# Output of a DFT surrogate (not simulated directly)

We ran ML-HSE06 on hexagonal Mn1 O2 Zn1 in P63/mmc and found that its predicted band gap is 1.79 eV.